- Si(110) [Fd-3m] covered by GaAs(110) [F-43m]: ML-r2SCAN+rVV10 with HSE06 band edges valence offset (film less substrate) 0.06 eV
- CdS(110) [F-43m] covered by PbF2(110) [Fm-3m]: ML-r2SCAN+rVV10 with HSE06 band edges valence offset (film less substrate) -1.53 eV
- BaZrO3(110) [Pm-3m] covered by BaB2Se6(001) [Cmce]: ML-r2SCAN+rVV10 with HSE06 band edges valence offset (film less substrate) 1.45 eV
- R-3m B6O(0001) on R-3 Ba2BiSbO6(01-12): ML-r2SCAN+rVV10 with HSE06 band edges valence offset (film less substrate) -1.22 eV
- InP(110) [F-43m] covered by Ar(111) [Fm-3m]: ML-r2SCAN+rVV10 with HSE06 band edges valence offset (film less substrate) -5.64 eV
- BiOF(001) [P4/nmm] covered by NaTmS2(0001) [R-3m]: ML-r2SCAN+rVV10 with HSE06 band edges (remark: 4f levels left out) valence offset (film less substrate) 3.15 eV
- SrZnF4(001) [I41/a] covered by NaTmS2(0001) [R-3m]: ML-r2SCAN+rVV10 with HSE06 band edges (remark: 4f levels left out) valence offset (film less substrate) 5.39 eV
- SiO2(101) [P41212] covered by ThOTe(001) [P4/nmm]: ML-r2SCAN+rVV10 with HSE06 band edges valence offset (film less substrate) 3.86 eV
- AgCl(110) [Fm-3m] covered by CeO2(110) [Fm-3m]: ML-r2SCAN+rVV10 with HSE06 band edges valence offset (film less substrate) -1.62 eV
- PbBi2S4(001) [Pnma] covered by Pb2ZrTiO6(100) [I4mm] [perovskite (110)]: ML-r2SCAN+rVV10 with HSE06 band edges valence offset (film less substrate) -0.89 eV
- B(11-20) [R-3m] covered by Li3Sb(110) [Fm-3m]: ML-r2SCAN+rVV10 with HSE06 band edges valence offset (film less substrate) -0.20 eV
- GdScO3(110) [Pnma] covered by PbSe(110) [Fm-3m]: ML-r2SCAN+rVV10 with HSE06 band edges (remark: 4f levels left out) valence offset (film less substrate) 2.55 eV
- P4/nmm NdOCl(001) on P-3m1 BaMg2Bi2(0001): ML-r2SCAN+rVV10 with HSE06 band edges (remark: 4f levels left out) valence offset (film less substrate) -4.81 eV
- Sb2Se3(100) [Pnma] covered by Bi4Si3O12(100) [I-43d]: ML-r2SCAN+rVV10 with HSE06 band edges valence offset (film less substrate) -2.05 eV
- BN(0001) [P63/mmc] covered by SrMg2Bi2(0001) [P-3m1]: ML-r2SCAN+rVV10 with HSE06 band edges valence offset (film less substrate) 3.67 eV
- CaTiO3(001) [Pnma] covered by CaBr2(010) [Pnnm]: ML-r2SCAN+rVV10 with HSE06 band edges valence offset (film less substrate) 0.98 eV